Machine-learning estimates, not calculations

formula	method	remark	ideal work of separation [J/m^2]
P-3m1 SnSe2(0001) on R-3m NaHF2(01-12)	ML-r2SCAN+rVV10	-	0.19
I4/mcm V5Si3(110) on I41/amd Mo2N(001)	ML-r2SCAN+rVV10	-	4.23
film of cubic YbIn(100) on hexagonal TiB$_2$(10-11)	ML-r2SCAN+rVV10	-	2.17
film of hexagonal NbB$_2$(0001) on cubic SiC$_2$N$_4$(111)	ML-r2SCAN+rVV10	this method failed a lab check: work of separation	2.16
film of hexagonal Ru(0001) on cubic Ca$_3$PN(110)	ML-r2SCAN+rVV10	this method failed a lab check: work of separation	1.31
Co(0001) coating on V$_2$O$_5$(001)	ML-r2SCAN+rVV10	this method failed a lab check: a work of adhesion's change between two substrates	1.35
film of cubic ZnGa$_2$O$_4$(100) on cubic AgBr(100)	ML-r2SCAN+rVV10	-	0.8
film of cubic KZnF$_3$(110) on cubic K$_2$SnCl$_6$(110)	ML-r2SCAN+rVV10	-	0.28
Al(001) coating on Ti$_2$N(110)	ML-r2SCAN+rVV10	this method has passed no lab check, and failed one on pairs that react	3.15
P63/mmc Zn(10-10) on P6/mmm ThIr5(11-21)	ML-r2SCAN+rVV10	-	3.68
film of tetragonal NbIr(101) on tetragonal Cr$_5$B$_3$(112)	ML-r2SCAN+rVV10	-	5.05
film of orthorhombic Ba$_3$GeO(010) on cubic NaCl(100)	ML-r2SCAN+rVV10	-	0.37
Im-3m Li(100) on Fm-3m Au(100)	ML-r2SCAN+rVV10	-	2.79
film of hexagonal Ru(10-11) on orthorhombic SiS$_2$(010)	ML-r2SCAN+rVV10	this method failed a lab check: work of separation	2.26
Pm-3m NbIr3(111) on P4/mmm CuAu(001)	ML-r2SCAN+rVV10	-	3.99
film of cubic NbIr$_3$(100) on tetragonal Hf$_2$Si(211)	ML-r2SCAN+rVV10	-	5.68
film of hexagonal V$_2$AlC(0001) on cubic KI(110)	ML-r2SCAN+rVV10	this method failed a lab check: work of separation	0.78
film of cubic SrMg(111) on orthorhombic Cs$_2$S(001)	ML-r2SCAN+rVV10	this method failed a lab check: work of separation	0.54
NaYS₂(0001) [R3̄m] with a K₂PtCl₆(110) [Fm3̄m] overlayer	ML-r2SCAN+rVV10	-	0.35
film of trigonal Er$_2$O$_2$Se(0001) on orthorhombic La$_3$TaO$_7$(110)	ML-r2SCAN+rVV10	-	1.18
film of hexagonal Re(0001) on hexagonal Hf$_2$S(10-12)	ML-r2SCAN+rVV10	-	4.07
I-4 Zr3Te(110) on Pnma LaLuO3(100)	ML-r2SCAN+rVV10	this method failed a lab check: work of separation	2.07
film of cubic LaRh$_2$(110) on cubic Mo(110)	ML-r2SCAN+rVV10	-	4.19
Pnma TiB(210) on P42/mnm GeO2(100)	ML-r2SCAN+rVV10	this method failed a lab check: work of separation	2.72
film of cubic HfMo$_2$(111) on hexagonal BeO(0001)B	ML-r2SCAN+rVV10	this method failed a lab check: work of separation	2.92
film of cubic YZn(110) on hexagonal ZrTe(10-11)	ML-r2SCAN+rVV10	-	2.05
Fm-3m NiSi2(111) on R-3m Sb(0001)	ML-r2SCAN+rVV10	-	0.64
Cmcm Zr3AlN(021) on Pm-3m YZn(110)	ML-r2SCAN+rVV10	-	2.78
film of tetragonal ZrAl$_3$(101) on monoclinic HfS$_3$(001)	ML-r2SCAN+rVV10	this method failed a lab check: work of separation	1.65
film of cubic Pt(110) on rhombohedral BiFeO$_3$(11-20)	ML-r2SCAN+rVV10	this method failed a lab check: work of separation	2.04
K(110) coating on VN(110)	ML-r2SCAN+rVV10	this method has passed no lab check, and failed one on pairs that react	1.12
film of tetragonal Pd$_4$S(001) on tetragonal NbGa$_3$(112)	ML-r2SCAN+rVV10	-	3.7